# A fitted model's guesses for possibly hypothetical materials (not calculations)

formula; space group; case; method; remark; result
Ba2Co6Ge2Si4Sr; Pmm2; -; ML-r²SCAN; without LO-TO splitting; maximum zone-center phonon frequency (no LO-TO splitting) 406 cm-1
a-SiO2/(Ca,P)Ox/a-HfO2 (Ca:P = 75:25 in the interlayer); -; -; ML-r²SCAN; "a learned potential made the glass; this method failed a lab check; the HfO2 is largely crystalline"; Vth shift -0.708 V
TiPdGe–InAlAs2(001) interface; -; -; ML-r2SCAN with HSE06 band edges; this method failed a lab check; ΦBn 0.53 eV
amorphous Al46Si37C17 oxide; -; -; ML-r²SCAN; a learned potential made the glass; total dielectric constant (electronic + ionic) 5.31
Ca4P2O(001) with a lithium bromide (100) overlayer; -; -; ML-r2SCAN+rVV10 with HSE06 band edges; -; valence band offset ΔEv (positive if lower in Ca4P2O) -2.51 eV
amorphous In-Hf-Sn-O (cation ratio In:Hf:Sn = 80:14:6); -; -; ML-r²SCAN; a learned potential made the glass; total dielectric constant (electronic + ionic) 16.9
Fe-B-Al glass (37 at.% B and 11 at.% Al, balance Fe); -; -; ML-r²SCAN; "a learned potential made the glass; the modulus is about 15% above a fully relaxed glass's"; Young's modulus 210 GPa
dimolybdenum nitride (001) on top of iridium triarsenide (100); -; -; ML-r2SCAN+rVV10 with HSE06 band edges; this method failed a lab check; ΦBn 1.14 eV
F22KrNb4; P-1; V_F; an ML model of the study of a defect (r2SCAN+rVV10, against HSE06's band edges); further charges may be stable; formation energy of the defect with the Fermi level at mid-gap, under growth conditions that favour it 0.73 eV
junction between β-AlGaO3 and β-AlInxGa1−xO3 (x = 0.5) on a (001) β-Ga2O3 substrate; -; -; an ML model of a dielectric-dependent hybrid with spin–orbit coupling; this method failed a lab check; valence band offset ΔEv (positive if lower in β-AlIn0.5Ga0.5O3) -0.17 eV
Al2SeSn; I-42d; temperature: 300; ML-r2SCAN+rVV10; -; κL (avg., isotopically pure, 300 K, r2SCAN-BTE) 13.1 W/m·K
AgGeO6VZn; Pnma; temp. 300 K; ML-r²SCAN; -; lattice thermal conductivity κ_pure of isotopically pure material 1.40 W/m·K
Ni9Zn2Zr; R-3m; Zn_Zr + Zr_Zn antisite pair, charge: 0; ML-r²SCAN; -; energy required to interchange two atoms on nearby lattice sites 0.83 eV
(100)-oriented O8P2S5Sn3V2 surface; P2_1; from the bulk band edges; ML-r²SCAN; -; ionization potential 5.72 eV
Br4OPaRb; C2/m; -; ML-r2SCAN+rVV10; -; conduction-band effective mass 35 m_0
Cl6KLiPt; P312; -; ML-r2SCAN+rVV10; -; effective hole mass 7.5 m_0
titanium nitride (001) on top of antifluorite-type sodium oxide (111); -; -; ML-r2SCAN+rVV10 with HSE06 band edges; -; ΦBn 1.09 eV
amorphous Ga28Y15.1O41.6N15.4; -; -; ML-r²SCAN; a learned potential made the glass; predicted bandgap energy with band tails included 2.77 eV
Mg2PdAu; P4/mmm; (102) surface; ML-r²SCAN; -; specific surface energy 1.04 J m-2
tin disulfide (0001)/calcium fluoride (111); -; -; ML-r2SCAN+rVV10; this method failed a lab check; interface separation energy 0.24 J m-2
gallium in rhodium at 550 K; -; -; ML-r²SCAN; -; Gibbs energy of GB segregation -0.33 eV
magnesium(0001)/YO2(001) [I4/mmm]; -; -; ML-r2SCAN+rVV10; this method failed a lab check; interface separation energy 5.44 J m-2
Al2CaF8; R-3; -; ML-r²SCAN; -; shear modulus 30.5 GPa
vanadium monoboride–aluminum phosphide (001) interface; -; -; ML-r2SCAN with HSE06 band edges; this method failed a lab check; ΦBn 0.70 eV
Al2Au4Zr; I4/mmm; -; ML-r²SCAN; -; heat of formation -0.48 eV per atom
(041)-oriented NiZn surface; Cmcm; -; ML-r²SCAN; -; vacuum work function 4.59 eV
Mg6NiO8; Fm-3m; -; ML-HSE; -; ion-clamped dielectric constant 3.57
C24Hf11N2Sc21; Fm-3m; V_Sc^0, in the scandium-rich limit; ML-r²SCAN; -; formation enthalpy 4.80 eV
As2InPtRu; I-4m2; -; ML-r²SCAN; -; compression modulus 111 GPa
Cl4CrCs2O2; Fmmm; -; ML-r2SCAN+U+rVV10; -; effective hole mass 2.63 m_0
a-SiO2/(Gd,Tc)Ox/a-HfO2 (Gd:Tc = 75:25 in the interlayer); -; -; ML-r²SCAN; "a learned potential made the glass; this method failed a lab check; the HfO2 is largely crystalline"; Vth shift -0.374 V
a-SiO2/(Sc,Te)Ox/a-HfO2 (Sc:Te = 75:25 in the interlayer); -; -; ML-r²SCAN; "a learned potential made the glass; this method failed a lab check; the HfO2 is largely crystalline"; Vth shift -0.282 V